{"compound": "Ga9Sb7Se84 glass", "method": "ML-DFT-HSE06", "remark": "a learned potential made the glass", "estimated gap without tail states [eV]": 1.76}
{"compound": "34.2La2O3-57.7SiO2-8.1TiO2 glass (mol%)", "method": "ML-DFT-HSE06", "remark": "a learned potential made the glass", "estimated gap with tail states [eV]": 5.25}
{"compound": "Si0.91Ti0.09O1.556N0.296 glass", "method": "ML-DFT-r2SCAN", "remark": "a learned potential made the glass", "estimated gap with tail states [eV]": 2.40}
{"compound": "amorphous Al68Si21Y11 oxide", "method": "ML-DFT-r2SCAN", "remark": "a learned potential made the glass", "estimated gap with tail states [eV]": 4.37}
{"compound": "Ga0.74Sr0.26O0.758N0.408 glass", "method": "ML-DFT-r2SCAN", "remark": "a learned potential made the glass", "estimated gap with tail states [eV]": 2.40}
{"compound": "As29Si25Ga5S29Te12 glass", "method": "ML-DFT-HSE06", "remark": "a learned potential made the glass", "estimated gap without tail states [eV]": 2.10}
{"compound": "amorphous Si71Ti29 oxynitride with 28% N", "method": "ML-DFT-r2SCAN", "remark": "a learned potential made the glass", "estimated gap with tail states [eV]": 2.02}
{"compound": "As28Ge11Si15Se32Te14 glass", "method": "ML-r2SCAN+D3", "remark": "a learned potential made the glass", "estimated gap without tail states [eV]": 1.48}
{"compound": "Sb23As14Te63 glass", "method": "ML-DFT-HSE06", "remark": "a learned potential made the glass", "estimated gap without tail states [eV]": 1.18}
{"compound": "amorphous Ge19Si5S76", "method": "ML-r2SCAN+D3", "remark": "a learned potential made the glass", "estimated gap without tail states [eV]": 2.49}
{"compound": "amorphous As16Sb18Ga16Se50", "method": "ML-DFT-HSE06", "remark": "a learned potential made the glass", "estimated gap without tail states [eV]": 1.93}
{"compound": "Si14As7Te79 glass", "method": "ML-r2SCAN+D3", "remark": "a learned potential made the glass", "estimated gap without tail states [eV]": 1.04}
{"compound": "amorphous Mg43Sc30Se27 oxide", "method": "ML-DFT-r2SCAN", "remark": "a learned potential made the glass", "estimated gap with tail states [eV]": 3.51}
{"compound": "66.3TiO2-18.3Al2O3-15.4SiO2 glass (mol%)", "method": "ML-DFT-r2SCAN", "remark": "a learned potential made the glass", "estimated gap with tail states [eV]": 2.91}
{"compound": "Ge10Sb18Te44Se28 glass", "method": "ML-r2SCAN+D3", "remark": "a learned potential made the glass", "estimated gap without tail states [eV]": 1.13}
{"compound": "Si32Sb11Se48Te9 glass", "method": "ML-r2SCAN+D3", "remark": "a learned potential made the glass", "estimated gap without tail states [eV]": 1.84}
{"compound": "82.4SiO2-9.4Y2O3-5.9Al2O3-2.4Sc2O3 glass (mol%)", "method": "ML-DFT-r2SCAN", "remark": "a learned potential made the glass", "estimated gap with tail states [eV]": 4.70}
{"compound": "Si0.77Y0.23O1.043N0.561 glass", "method": "ML-DFT-r2SCAN", "remark": "a learned potential made the glass", "estimated gap with tail states [eV]": 3.59}
{"compound": "29.3Al2O3-21.1Sc2O3-31.6SiO2-18TiO2 glass (mol%)", "method": "ML-DFT-r2SCAN", "remark": "a learned potential made the glass", "estimated gap with tail states [eV]": 3.35}
{"compound": "As17Si13Ga8Te55Se7 glass", "method": "ML-DFT-HSE06", "remark": "a learned potential made the glass", "estimated gap without tail states [eV]": 1.55}
{"compound": "amorphous Y38Si33Al29 oxynitride with 29% N", "method": "ML-DFT-r2SCAN", "remark": "a learned potential made the glass", "estimated gap with tail states [eV]": 3.42}
{"compound": "amorphous Al40Sc38Si22 oxide", "method": "ML-DFT-HSE06", "remark": "a learned potential made the glass", "estimated gap with tail states [eV]": 5.46}
{"compound": "amorphous As78La22 oxide", "method": "ML-DFT-HSE06", "remark": "a learned potential made the glass", "estimated gap with tail states [eV]": 4.65}
{"compound": "amorphous Sr60Si33Ti7 oxynitride with 32% N", "method": "ML-DFT-r2SCAN", "remark": "a learned potential made the glass", "estimated gap with tail states [eV]": 2.45}